Machine-learning estimates for possibly hypothetical materials (not first-principles results)

Sr2LiAgBr3F3 (#4) was studied in ML-r2SCAN+rVV10, where its hole mass equals 3.4 m₀.
Ca3Ge2O5(OH)4 (#157) was studied in ML-r2SCAN+U+rVV10, where its hole mass equals 6.1 m₀.
Within ML-r2SCAN+rVV10, Cs8ZnCd3Ge4Te16 (#4) is found to have a hole mass of 1.86 m₀.
Within ML-r²SCAN, Cs2HAsO3 (#62) is found to have a hole mass of 7.2 m₀.
SrHI (P4/nmm) was studied in ML-r2SCAN+rVV10, where its hole mass equals 0.97 m₀.
Within ML-r²SCAN, AgCd2AlTe4 (#121) is found to have a hole mass of 0.66 m₀.
Pb6LaO7Cl (C2/m) was studied in ML-r2SCAN+rVV10, where its hole mass equals 2.25 m₀.
SrSO4 (Cmcm) was studied in ML-r²SCAN, where its hole mass equals 4.2 m₀.
Within ML-r²SCAN, AuSeF (#63) is found to have a hole mass of 0.48 m₀.
Within ML-r2SCAN+rVV10, LuCuZn2Te4 (#160) is found to have a hole mass of 0.44 m₀.
CH3N2OK (#61) was studied in ML-r2SCAN+rVV10, where its hole mass equals 9.1 m₀.
Ca2[La3O3(OH)6](OH)·3H2O (#2) was studied in ML-r²SCAN, where its hole mass equals 6.0 m₀.
Zn2P2O7 (C2/m) was studied in ML-r²SCAN, where its hole mass equals 1.76 m₀.
Ca6Mg5Al2Si11O36 (#1) was studied in ML-r²SCAN, where its hole mass equals 11.6 m₀.
Within ML-r²SCAN, Sr3Mg4Ga2S8 (#156) is found to have a hole mass of 0.84 m₀.
Ce3Br4Cl8O36 (#127) was studied in ML-r2SCAN+rVV10, where its hole mass equals 12.4 m₀.